Estimates from a network trained on simulations for possibly hypothetical materials (not simulated directly).

C8H6N4OS in P-1 was studied in ML-r2SCAN with spin–orbit coupling, where its hole-band spin splitting equals 0.0 meV.
the magnesium indium chromium sulfide Mg₂In₃CrS₈ in R-3m, rhombohedral was studied in ML-r2SCAN with spin–orbit coupling, where its hole-band spin splitting equals 0.0 meV.
Within ML-r2SCAN with spin–orbit coupling, Sr3WN4 in P-421c is found to have a hole-band spin splitting of 0.0 meV.
Ni3Rh2Ge3O12 in Ia-3d was studied in ML-r2SCAN with spin–orbit coupling, where its hole-band spin splitting equals 0.0 meV.
InCa₂O₃Cl in P4/nmm, tetragonal was studied in ML-r2SCAN with spin–orbit coupling, where its hole-band spin splitting equals 0.0 meV.
Within ML-r2SCAN with spin–orbit coupling, Cs₂SiN₂ in Ibam, orthorhombic is found to have a hole-band spin splitting of 0.0 meV.
C₁₄H₁₉SbF₂O₃ in P-1, triclinic was studied in ML-r2SCAN with spin–orbit coupling, where its hole-band spin splitting equals 0.0 meV.
AlAgSiS₄ in R3m, rhombohedral was studied in ML-r2SCAN with spin–orbit coupling, where its hole-band spin splitting equals 5.5 meV.
Within ML-r2SCAN with spin–orbit coupling, SrHfAs₂O₈ in P-3, trigonal is found to have a hole-band spin splitting of 0.0 meV.
Within ML-r2SCAN with spin–orbit coupling, Mg2Si3O8 in C2/m is found to have a hole-band spin splitting of 0.0 meV.
Ba(SbF6)(BF4) in Pnma was studied in ML-r2SCAN with spin–orbit coupling, where its hole-band spin splitting equals 0.0 meV.
Be2GeSiAs4 in C2 was studied in ML-r2SCAN with spin–orbit coupling, where its hole-band spin splitting equals 0.1 meV.
Within ML-r2SCAN with spin–orbit coupling, the indium thallium chloride InTlCl₃ in R-3, rhombohedral is found to have a hole-band spin splitting of 0.0 meV.
Within ML-r2SCAN with spin–orbit coupling, WSbOF9 in P21/c is found to have a hole-band spin splitting of 0.0 meV.
Within ML-r2SCAN with spin–orbit coupling, NaGaI₄O₁₂ in P2₁/c, monoclinic is found to have a hole-band spin splitting of 0.0 meV.
Within ML-r2SCAN with spin–orbit coupling, K6SrMgSn9Au2 in Pnma is found to have a hole-band spin splitting of 0.0 meV.
SiC₂F₈ in P-4m2, tetragonal was studied in ML-r2SCAN with spin–orbit coupling, where its hole-band spin splitting equals 0.0 meV.
TaCsGeS₅ in P-1, triclinic was studied in ML-r2SCAN with spin–orbit coupling, where its hole-band spin splitting equals 0.0 meV.
Within ML-r2SCAN with spin–orbit coupling, C8Br6F3N5O2 in P21 is found to have a hole-band spin splitting of 2.4 meV.
ZnMg₂SeS₂ in Cmc2₁, orthorhombic was studied in ML-r2SCAN with spin–orbit coupling, where its hole-band spin splitting equals 0.0 meV.
Within ML-r2SCAN with spin–orbit coupling, C12H24CdCl6N4Te2 in P-1 is found to have a hole-band spin splitting of 0.0 meV.
Ba3Cd6Si4TeO20 in C2/m was studied in ML-r2SCAN with spin–orbit coupling, where its hole-band spin splitting equals 0.0 meV.
Within ML-r2SCAN with spin–orbit coupling, the lithium chromium oxide Li₂Cr₄O₁₃ in P-1, triclinic is found to have a hole-band spin splitting of 0.0 meV.
Within ML-r2SCAN with spin–orbit coupling, Si₁₄H₁₆FN₅O₃ in P-1, triclinic is found to have a hole-band spin splitting of 0.0 meV.
C₃H₅N₅O₃Si in Cc, monoclinic was studied in ML-r2SCAN with spin–orbit coupling, where its hole-band spin splitting equals 0.0 meV.
Ni3SnGe2Te3O18 in R3m was studied in ML-r2SCAN with spin–orbit coupling, where its hole-band spin splitting equals 0.0 meV.
Within ML-r2SCAN with spin–orbit coupling, RbLi2Br3 in Immm is found to have a hole-band spin splitting of 0.0 meV.
Within ML-r2SCAN with spin–orbit coupling, the rubidium molybdenum nitride RbMo₂N₅ in Cmmm, orthorhombic is found to have a hole-band spin splitting of 0.0 meV.
Within ML-r2SCAN with spin–orbit coupling, C₄H₁₁N₂O₆P in P2₁, monoclinic is found to have a hole-band spin splitting of 0.0 meV.
KGaAl4O2N4 in I-4m2 was studied in ML-r2SCAN with spin–orbit coupling, where its hole-band spin splitting equals 0.0 meV.
C₁₂H₁₆N₄Na in C2/c, monoclinic was studied in ML-r2SCAN with spin–orbit coupling, where its hole-band spin splitting equals 0.0 meV.
CaP₂F₁₂ in P-4m2, tetragonal was studied in ML-r2SCAN with spin–orbit coupling, where its hole-band spin splitting equals 0.0 meV.